Estimates for ideal, clean interfaces

| Compound | Functional | Work of separation [J/m²] |
|---|---|---|
| film of Re (10-11) (P6₃/mmc) on Hf₂Si (101) (I4/mcm) | surrogate r²SCAN+rVV10 | 5.22 |
| film of PtO₂ (110) (Pnnm) on Ba₂BiSbO₆ (01-12) (R-3) | surrogate r²SCAN+rVV10 | 1.19 |